# Estimates from a network trained on simulations for materials that may not exist (not calculations)

- SiBaOxNy glass (Si:Ba = 69:31, O:N = 89:11): ML-r²SCAN (remark: a learned potential made the glass) low-frequency dielectric constant 9
- ZrN (100)/monolayer arsenene contact: ML-r2SCAN+rVV10 with HSE06 band edges (remark: this method failed a lab check) electron barrier height 0.3 eV
- triclinic B12H4Pb2S2 (P-1): ML-r2SCAN+rVV10 effective mass of holes 1.1 mₑ
- rhombohedral CaAg4Sb2 (R-3m): ML-r²SCAN plasma frequency 2.3 eV